Estimated by a model fitted to DFT

Ga-site W adjacent to Ga-site W in α-GaN was studied in estimated HSE (remark: shallow levels aren't counted), where its (5+/4+) CTL above the VBM equals 0.27 eV.
Within ML-estimated HSE, a missing Sn atom adjacent to Sn-site Ti in rutile SnO₂ (remark: shallow levels aren't counted) is found to have a (2+/+) CTL above the VBM of 0.16 eV.
Within estimated HSE, Si-site Te adjacent to Si-site P in 4H-SiC (P6₃mc, no. 186) (remark: shallow levels aren't counted) is found to have a (0/−) CTL above the VBM of 3.12 eV.
Within estimated HSE, Hf-site Lu adjacent to Hf-site Cu in monoclinic HfO₂ (remark: shallow levels aren't counted) is found to have a (+/0) CTL above the VBM of 0.44 eV.
Hf-site W adjacent to O-site I in ordered Hf₀.₅Zr₀.₅O₂ (Pc, no. 7) (an ordered alloy) was studied in ML-predicted HSE (remark: shallow levels aren't counted), where its (7+/5+) CTL above the VBM equals 0.25 eV.
O-site S adjacent to Al-site Ga in sapphire (Al₂O₃) was studied in surrogate HSE, where its binding energy (Ga_Al⁰ + S_O⁰ → (Ga_Al–S_O)⁰, positive = bound) equals 0.31 eV.
O-site Cl adjacent to Mg-site Al in MgO (Fm3̄m, no. 225) was studied in surrogate HSE, where its binding energy (Al_Mg⁺ + Cl_O⁺ → (Al_Mg–Cl_O)²⁺, positive = bound) equals -0.37 eV.
Within ML-r²SCAN, diffusion of C-site Pt via C vacancies in C (Fd3̄m, no. 227) (diamond-cubic, doubly positive) is found to have a migration barrier of 8.77 eV.
Ti-site Sn adjacent to Sr-site Be in antiferrodistortive TiSrO₃ was studied in ML-HSE (remark: shallow levels aren't counted), where its (+/0) CTL above the VBM equals 0.5 eV.
Within estimated HSE, As on O's site next to interstitial H in monoclinic ZrO2 (P21/c) (remark: shallow levels aren't counted) is found to have a (6+/4+) CTL above the VBM of 1.65 eV.
Within ML-r²SCAN, diffusion of Si-site Ga via Si vacancies in Si (Fd3̄m, no. 227) (diamond-cubic, doubly negative) is found to have a migration barrier of 1.15 eV.
Mo-site Ti adjacent to Mo-site Ti in 2H-MoS₂ was studied in ML-estimated HSE (remark: shallow levels aren't counted), where its (−/2−) CTL above the VBM equals 0.51 eV.
Co interstitial migration in Sc₂O₃ (Ia3̄, no. 206) (bixbyite, triply positive) was studied in ML-HSE, where its migration barrier equals 2.08 eV.
Interstitial In adjacent to In-site Ti in cubic In₂O₃ was studied in estimated HSE (remark: shallow levels aren't counted), where its (4+/2+) CTL above the VBM equals 2.07 eV.
Interstitial vanadium adjacent to interstitial F in cubic BAs (F4̄3m, no. 216) was studied in surrogate HSE (remark: shallow levels aren't counted), where its (2+/0) CTL above the VBM equals 0 eV.
Fe on Si's site next to a vacancy of O in alpha-quartz SiO2 (P3221) was studied in ML-predicted HSE, where its binding energy (neutral pair from neutral constituents, positive = bound) equals 2.42 eV.
Interstitial Fe adjacent to interstitial Cu in hexagonal La₂O₃ (P3̄m1, no. 164) was studied in estimated HSE, where its binding energy (Cuᵢ⁺ + Feᵢ⁺ → (Cuᵢ–Feᵢ)²⁺, positive = bound) equals 0.18 eV.
C on N's site next to Mn on B's site in BN (F-43m) was studied in estimated HSE (remark: shallow levels aren't counted), where its (−/2−) CTL above the VBM equals 4.58 eV.
Within ML-estimated HSE, Hf-site Zr adjacent to Hf-site In in hafnon (HfSiO₄) (remark: shallow levels aren't counted) is found to have a (0/−) CTL above the VBM of 0.44 eV.
Within ML-predicted HSE, Y-site Zn adjacent to Y-site Sr in cubic Y₂O₃ (Ia3̄, no. 206) (remark: shallow levels aren't counted) is found to have a (0/−) CTL above the VBM of 1.28 eV.
Within estimated r²SCAN, diffusion of As-site C via As vacancies in GaAs (F4̄3m, no. 216) (zinc-blende, net charge 0) is found to have a migration barrier of 2.57 eV.
Within ML-HSE, In-site Na adjacent to P-site N in zinc-blende InP (remark: shallow levels aren't counted) is found to have a (0/−) CTL below the CBM of 1.12 eV.
Within ML-HSE, interstitial C adjacent to O-site F in monoclinic Ga₂O₃ (remark: shallow levels aren't counted) is found to have a (+/−) CTL above the VBM of 4.14 eV.
Within surrogate HSE, a missing Se atom adjacent to Se-site Te in 2H-WSe₂ (P6₃/mmc, no. 194) (remark: shallow levels aren't counted) is found to have a (0/−) CTL below the CBM of 0.37 eV.